Estimates for ideal, clean interfaces

Task: estimate the ML-predicted r²SCAN+rVV10 result for NiSi2(111) (Fm-3m) grown on Er2O2Se(0001) (P-3m1) (remark: this method failed a lab check: work of separation).
Answer: ideal work of separation (W_sep) 2.06 J/m²

Q: What does ML-predicted r²SCAN+rVV10 give for RbSmS2(0001) (R-3m) grown on SrMg2N2(0001) (P-3m1)?
A: The ideal work of separation (W_sep) is 0.21 J/m².